Estimates, from a fitted model

# ML-estimated thermal conductivity [W/m·K]; ML-estimated melting point T_m [K]; ML-estimated Debye temperature [K]; ML-estimated coefficient of linear thermal expansion [10⁻⁶/K]; ML-estimated polycrystalline bulk modulus [GPa]
CdGeGa2S6: 1.49 1203 274 8.5 42
CoSbSe3 (R-3): 1.75 917 210 13.6 41
SrSnS3: 1.02 1213 286 14.5 59
GeAsO: 5.1 968 263 12.2 29
SP2: 8.1 666 237 18.5 12
NdCrO0.75S2.25: 2.29 1690 361 10.5 110
Cr0.9CuSn1.1S4: 1.26 1189 302 11.1 77
cubic ordered Cd2Sn0.75Si0.25 (Fm-3m, #225): 20.5 613 183 20.4 50
AsClO: 2.03 422 192 29.5 14
SeS2: 2.19 401 164 31.3 11
Ho1.98Zn0.02O3: 7.3 2618 389 8.4 150
LiEuBeCd2As3: 2.23 1254 248 14.1 51
NaLaO2: 3.30 2023 380 15.0 78
monoclinic Dy2Ge2S7 (C2/m, #12): 1.58 1355 266 8.3 50
Sn0.04Ti0.96S3: 3.09 1261 328 14.5 47
SmSi4H9: 2.68 566 329 18.3 21
cubic Be0.05Zn0.95Se (F-43m, #216): 7.5 1676 280 8.2 66
Ba4MnInGa3O12: 2.01 1695 379 9.4 110
InSn: 48.0 390 137 23.9 42
Yb2Ir5O13: 9.0 1800 359 6.4 220
In4MoO8: 3.23 1813 412 9.9 180
GaAg2BiSe4: 0.370 999 164 13.5 46
GaN0.97Sb0.03: 53 2119 608 3.8 190
Cd0.38Mn0.62Te: 1.61 1232 166 6.1 37
cubic Zr1.12Sb0.45Ge0.45Ir0.98 (F-43m, #216): 4.58 2043 270 7.5 180
Ca0.9Sr0.1H4SO6: 1.19 723 383 21.6 42
Mn0.9506Pd0.0194Fe0.02Mg0.005CO3: 4.73 1278 510 12.3 110
Al0.54Pd0.46C2: 13.1 1227 395 9.6 90
MgBe2BP3: 8.9 1548 568 7.4 80
RbSmF4: 2.14 1256 278 19.3 49
Ba3Ga8HgSe16: 0.67 1252 205 11.5 35
TaGdRh: 10.5 1694 200 8.3 120